Q: What does ML-r2SCAN with HSE06's shift give for non-crystalline Al31.9Ge11.2O30.2N26.7 (remark: a learned potential made the glass; this method failed a lab check)?
A: The estimated Tauc gap is 3.92 eV.

Task: estimate the ML-r2SCAN with HSE06's shift result for amorphous Ti59La41 oxynitride with 39% N (remark: a learned potential made the glass; this method failed a lab check).
Answer: estimated Tauc gap 3.26 eV

Task: estimate the ML-r2SCAN with HSE06's shift result for amorphous As81K19 oxide (remark: a learned potential made the glass; this method failed a lab check).
Answer: estimated Tauc gap 4.17 eV

Q: What does ML-r2SCAN with HSE06's shift give for non-crystalline Si35.3B6.2O15.8N42.7 (remark: a learned potential made the glass; this method failed a lab check)?
A: The estimated Tauc gap is 4.67 eV.

Q: What does ML-r2SCAN with HSE06's shift give for non-crystalline Ti-doped Al2O3 (20 cation % Ti) (remark: a learned potential made the glass; this method failed a lab check)?
A: The estimated Tauc gap is 4.35 eV.

Q: What does ML-r2SCAN with HSE06's shift give for amorphous Si61Zr39 oxynitride with 20% N (remark: a learned potential made the glass; this method failed a lab check)?
A: The estimated Tauc gap is 4.27 eV.

Q: What does ML-r2SCAN with HSE06's shift give for amorphous Ge18Te45S37 (remark: a learned potential made the glass; this method failed a lab check)?
A: The estimated Tauc gap is 0.89 eV.

Q: What does ML-r2SCAN with HSE06's shift give for amorphous Ba51Ge32W17 oxide (remark: a learned potential made the glass; this method failed a lab check)?
A: The estimated Tauc gap is 4.77 eV.

Task: estimate the ML-r2SCAN with HSE06's shift result for non-crystalline Sr21Si18.5B1.6O56N2.9 (remark: a learned potential made the glass; this method failed a lab check).
Answer: estimated Tauc gap 5.46 eV

Q: What does ML-r2SCAN with HSE06's shift give for non-crystalline Ti/Ta/Al-doped HfO2 (12 cation % Ti, 8 cation % Ta and 4 cation % Al) (remark: a learned potential made the glass; this method failed a lab check)?
A: The estimated Tauc gap is 4.40 eV.

Task: estimate the ML-r2SCAN with HSE06's shift result for non-crystalline aluminum-antimony-selenium (23 at.% Al, 43 at.% Sb and 34 at.% Se) (remark: a learned potential made the glass; this method failed a lab check).
Answer: estimated Tauc gap 0.80 eV

Task: estimate the ML-r2SCAN with HSE06's shift result for non-crystalline (Si0.48Hf0.27Ti0.25)O2 (remark: a learned potential made the glass; this method failed a lab check).
Answer: estimated Tauc gap 4.52 eV

Task: estimate the ML-r2SCAN with HSE06's shift result for amorphous Zr52Ga19Sn15Co14 oxide (remark: a learned potential made the glass; this method failed a lab check).
Answer: estimated Tauc gap 4.37 eV

Q: What does ML-r2SCAN with HSE06's shift give for non-crystalline (Si0.52Hf0.48)O2 (remark: a learned potential made the glass; this method failed a lab check)?
A: The estimated Tauc gap is 6.02 eV.

Task: estimate the ML-r2SCAN with HSE06's shift result for non-crystalline Ti-Sr-Zr-Hf-O (cation ratio Ti:Sr:Zr:Hf = 45:27:20:8) (remark: a learned potential made the glass; this method failed a lab check).
Answer: estimated Tauc gap 4.47 eV

Q: What does ML-r2SCAN with HSE06's shift give for amorphous Sb37Ge19Se44 (remark: a learned potential made the glass; this method failed a lab check)?
A: The estimated Tauc gap is 0.69 eV.

Q: What does ML-r2SCAN with HSE06's shift give for amorphous Ba52Ni27Nb21 oxide (remark: a learned potential made the glass; this method failed a lab check)?
A: The estimated Tauc gap is 4.35 eV.

Task: estimate the ML-r2SCAN with HSE06's shift result for non-crystalline Si-Y-O (cation ratio Si:Y = 53:47) (remark: a learned potential made the glass; this method failed a lab check).
Answer: estimated Tauc gap 6.33 eV

Q: What does ML-r2SCAN with HSE06's shift give for non-crystalline (Zr0.91Si0.09)O2 (remark: a learned potential made the glass; this method failed a lab check)?
A: The estimated Tauc gap is 5.13 eV.

Q: What does ML-r2SCAN with HSE06's shift give for non-crystalline gallium-tellurium-selenium (21 at.% Ga, 5 at.% Te and 74 at.% Se) (remark: a learned potential made the glass; this method failed a lab check)?
A: The estimated Tauc gap is 1.19 eV.

Task: estimate the ML-r2SCAN with HSE06's shift result for non-crystalline Zr/Zn-doped SiO2 (14 cation % Zr and 7 cation % Zn) (remark: a learned potential made the glass; this method failed a lab check).
Answer: estimated Tauc gap 6.00 eV

Q: What does ML-r2SCAN with HSE06's shift give for amorphous Hf51Bi26Si23 oxide (remark: a learned potential made the glass; this method failed a lab check)?
A: The estimated Tauc gap is 4.26 eV.

Task: estimate the ML-r2SCAN with HSE06's shift result for amorphous La47Al36Si11Co6 oxide (remark: a learned potential made the glass; this method failed a lab check).
Answer: estimated Tauc gap 5.01 eV

Task: estimate the ML-r2SCAN with HSE06's shift result for non-crystalline Si25.9Al14O34.9N25.3 (remark: a learned potential made the glass; this method failed a lab check).
Answer: estimated Tauc gap 5.30 eV

Q: What does ML-r2SCAN with HSE06's shift give for non-crystalline Si-K-Nb-O (cation ratio Si:K:Nb = 41:39:20) (remark: a learned potential made the glass; this method failed a lab check)?
A: The estimated Tauc gap is 4.76 eV.

Task: estimate the ML-r2SCAN with HSE06's shift result for non-crystalline Si-Ta-Ti-O (cation ratio Si:Ta:Ti = 59:29:12) (remark: a learned potential made the glass; this method failed a lab check).
Answer: estimated Tauc gap 4.82 eV

Q: What does ML-r2SCAN with HSE06's shift give for amorphous Al59Lu41 oxide (remark: a learned potential made the glass; this method failed a lab check)?
A: The estimated Tauc gap is 5.51 eV.

Q: What does ML-r2SCAN with HSE06's shift give for non-crystalline Si-Ta-Zr-O (cation ratio Si:Ta:Zr = 67:20:13) (remark: a learned potential made the glass; this method failed a lab check)?
A: The estimated Tauc gap is 5.41 eV.

Task: estimate the ML-r2SCAN with HSE06's shift result for non-crystalline La-Bi-Ti-O (cation ratio La:Bi:Ti = 48:36:16) (remark: a learned potential made the glass; this method failed a lab check).
Answer: estimated Tauc gap 3.55 eV

Q: What does ML-r2SCAN with HSE06's shift give for non-crystalline Al-doped TiO2 (16 cation % Al) (remark: a learned potential made the glass; this method failed a lab check)?
A: The estimated Tauc gap is 4.03 eV.

Task: estimate the ML-r2SCAN with HSE06's shift result for amorphous Al49Ca39Ba12 oxynitride with 34% N (remark: a learned potential made the glass; this method failed a lab check).
Answer: estimated Tauc gap 3.57 eV

Q: What does ML-r2SCAN with HSE06's shift give for amorphous Hf70Al16Zr7La7 oxide (remark: a learned potential made the glass; this method failed a lab check)?
A: The estimated Tauc gap is 5.50 eV.